{"compound": "amorphous (Al2O3)0.325(HfO2)0.344(TiO2)0.278(GeO2)0.053", "method": "ML-r2SCAN meta-GGA", "remark": "a learned potential made the glass", "static dielectric constant": 14.6}